Q: What does ML-r2SCAN+rVV10 with HSE06 band edges give for In_{Cd} in Cd1 Mg1 Se2 (Cm, #8) (Δμ at the growth limit of lowest defect ΔH_f) (remark: further charges may be stable)?
A: The formation energy with the Fermi level at midgap is -0.31 eV.

Task: estimate the ML-r2SCAN with HSE06 band edges result for Br_{i} in Br5 Hf1 Rb1 (Cmce, #64) (Δμ at the growth limit of lowest defect ΔH_f) (remark: further charges may be stable).
Answer: formation energy with the Fermi level at midgap 1.43 eV

Q: What does ML-r2SCAN+rVV10 with HSE06 band edges give for Ag vacancy in AgCdAlTe3 (Cm) (in the growth that favours it most) (remark: further charges may be stable)?
A: The formation energy with the Fermi level at midgap is -0.10 eV.

Task: estimate the ML model of the study of a defect (r2SCAN, against HSE06's band edges) result for interstitial H in NiSn3O4 (P-62c) (remark: further charges may be stable).
Answer: E_form (mid-gap Fermi level, growth conditions favoring the defect) 1.35 eV

Q: What does ML-r2SCAN+rVV10 with HSE06 band edges give for V_{Se} in Cu2 Se3 Si1 Te1 Zn1 (Cm, #8) (Δμ at the growth limit of lowest defect ΔH_f) (remark: further charges may be stable)?
A: The formation energy with the Fermi level at midgap is 2.07 eV.

Q: What does an ML model of the study of a defect (r2SCAN, against HSE06's band edges) give for H_{S} in Na2 Pb1 S2 (P-3m1, #164) (remark: further charges may be stable)?
A: The E_form (mid-gap Fermi level, growth conditions favoring the defect) is 1.72 eV.

Task: estimate the ML-r2SCAN with HSE06 band edges result for Cl_{O} in Al2 Ca1 O4 (P21/m, #11) (Δμ at the growth limit of lowest defect ΔH_f) (remark: further charges may be stable).
Answer: formation energy with the Fermi level at midgap 2.29 eV

Task: estimate the ML-r2SCAN with HSE06 band edges result for Be_{C} in C12 Ga5 In15 N4 (P63/m, #176) (Δμ at the growth limit of lowest defect ΔH_f) (remark: further charges may be stable).
Answer: formation energy with the Fermi level at midgap 1.33 eV

Task: estimate the ML model of the study of a defect (r2SCAN, against HSE06's band edges) result for Ga_{Ta} in Li1 O3 Ta1 (R3c, #161) (remark: further charges may be stable).
Answer: E_form (mid-gap Fermi level, growth conditions favoring the defect) 0.96 eV

Task: estimate the ML-r2SCAN with HSE06 band edges result for B_{i} in Al1 B1 Ga1 N3 (P21, #4) (Δμ at the growth limit of lowest defect ΔH_f) (remark: further charges may be stable).
Answer: formation energy with the Fermi level at midgap 4.72 eV

Task: estimate the ML-r2SCAN+rVV10 with HSE06 band edges result for H_{i} in P1 S1 Se3 Y1 (P-1, #2) (Δμ at the growth limit of lowest defect ΔH_f) (remark: further charges may be stable).
Answer: formation energy with the Fermi level at midgap 1.25 eV

Q: What does ML-r2SCAN+rVV10 with HSE06 band edges give for Sn_{Pb} in Pb1 Se4 Sn3 (P21/m, #11) (Δμ at the growth limit of lowest defect ΔH_f) (remark: further charges may be stable)?
A: The formation energy with the Fermi level at midgap is 0.04 eV.

Task: estimate the ML-r2SCAN with HSE06 band edges result for Ag_{O} in Ba1 O10 Sc2 Si3 (P21/m, #11) (Δμ at the growth limit of lowest defect ΔH_f) (remark: further charges may be stable).
Answer: formation energy with the Fermi level at midgap 3.23 eV

Task: estimate the ML-r2SCAN with HSE06 band edges result for Ni_{Zn} in K2Zn(H2P2O7)2·2H2O (P-1, #2) (Δμ at the growth limit of lowest defect ΔH_f) (remark: further charges may be stable).
Answer: formation energy with the Fermi level at midgap 0.11 eV

Q: What does ML-r2SCAN+rVV10 with HSE06 band edges give for N_{Te} in Se1 Te1 Zn2 (P-4m2, #115) (Δμ at the growth limit of lowest defect ΔH_f) (remark: further charges may be stable)?
A: The formation energy with the Fermi level at midgap is 1.47 eV.

Q: What does an ML model of the study of a defect (r2SCAN+rVV10, against HSE06's band edges) give for interstitial Cl in AlBO3 (C2/c) (remark: further charges may be stable)?
A: The E_form (mid-gap Fermi level, growth conditions favoring the defect) is 8.67 eV.

Q: What does ML-r2SCAN with HSE06 band edges give for a vanadium-on-Ti substitution in O5 S2 Sm2 Ti2 (I4/mmm, #139) (Δμ at the growth limit of lowest defect ΔH_f) (remark: further charges may be stable)?
A: The formation energy with the Fermi level at midgap is 0.45 eV.

Q: What does ML-r2SCAN with HSE06 band edges give for a Sm-for-Si substitution in BaSi₇P₁₀ (P1) (in the growth that favours it most) (remark: further charges may be stable)?
A: The formation energy with the Fermi level at midgap is 2.57 eV.

Task: estimate the ML model of the study of a defect (r2SCAN, against HSE06's band edges) result for Sn on Si's site in Ge2Si (P-1) (remark: further charges may be stable).
Answer: E_form (mid-gap Fermi level, growth conditions favoring the defect) 0.41 eV

Q: What does ML-r2SCAN with HSE06 band edges give for Si on Ca's site in CaSi2O5 (Pbam) (in the growth that favours it most) (remark: further charges may be stable)?
A: The formation energy with the Fermi level at midgap is 2.60 eV.

Task: estimate the ML-r2SCAN+rVV10 with HSE06 band edges result for V_{Ga} in Ag1 Cd1 Ga1 Te3 (Cc, #9) (Δμ at the growth limit of lowest defect ΔH_f) (remark: further charges may be stable).
Answer: formation energy with the Fermi level at midgap 1.26 eV

Task: estimate the ML-r2SCAN with HSE06 band edges result for F on O's site in MgSn(BO3)2 (R-3) (in the growth that favours it most) (remark: further charges may be stable).
Answer: formation energy with the Fermi level at midgap 0.85 eV

Q: What does ML-r2SCAN with HSE06 band edges give for C_{O} in O9 Sr3 W2 (C2/c, #15) (Δμ at the growth limit of lowest defect ΔH_f) (remark: further charges may be stable)?
A: The formation energy with the Fermi level at midgap is 2.07 eV.

Task: estimate the ML-r2SCAN+rVV10 with HSE06 band edges result for Rb_{i} in Ag1 O1 Rb1 (I4/mmm, #139) (Δμ at the growth limit of lowest defect ΔH_f) (remark: further charges may be stable).
Answer: formation energy with the Fermi level at midgap 1.20 eV

Q: What does ML-r2SCAN+rVV10 with HSE06 band edges give for Cu_{i} in As1 Ba1 Cu1 S4 (I-4, #82) (Δμ at the growth limit of lowest defect ΔH_f) (remark: further charges may be stable)?
A: The formation energy with the Fermi level at midgap is 0.91 eV.

Q: What does ML-r2SCAN with HSE06 band edges give for V_{O} in Hf1 O32 Zr15 (I-42m, #121) (Δμ at the growth limit of lowest defect ΔH_f) (remark: further charges may be stable)?
A: The formation energy with the Fermi level at midgap is -1.86 eV.

Q: What does ML-r2SCAN+rVV10 with HSE06 band edges give for Eu_{Ag} in Ag2 Al1 Ga1 Te4 (I-4, #82) (Δμ at the growth limit of lowest defect ΔH_f) (remark: further charges may be stable)?
A: The formation energy with the Fermi level at midgap is 1.70 eV.

Task: estimate the ML-r2SCAN with HSE06 band edges result for Vac_{O} in Ba2 N1 O3 V1 (Pnma, #62) (Δμ at the growth limit of lowest defect ΔH_f) (remark: further charges may be stable).
Answer: formation energy with the Fermi level at midgap -0.01 eV

Task: estimate the ML-r2SCAN with HSE06 band edges result for V_{Ga} in Cl8 Cu1 Ga1 Mn1 Zn1 (P21, #4) (Δμ at the growth limit of lowest defect ΔH_f) (remark: further charges may be stable).
Answer: formation energy with the Fermi level at midgap 0.71 eV

Q: What does an ML model of the study of a defect (r2SCAN+rVV10, against HSE06's band edges) give for O_{F} in Ag2 F2 S1 Se1 Sr2 (P4/nmm, #129) (remark: further charges may be stable)?
A: The E_form (mid-gap Fermi level, growth conditions favoring the defect) is 0.56 eV.

Task: estimate the ML-r2SCAN with HSE06 band edges result for Li_{i} in C4 F6 Hg1 (P-1, #2) (Δμ at the growth limit of lowest defect ΔH_f) (remark: further charges may be stable).
Answer: formation energy with the Fermi level at midgap 1.69 eV

Task: estimate the ML-r2SCAN with HSE06 band edges result for V_{Ra} in O6 Pa1 Ra1 Ta1 (P-31c, #163) (Δμ at the growth limit of lowest defect ΔH_f) (remark: further charges may be stable).
Answer: formation energy with the Fermi level at midgap 1.24 eV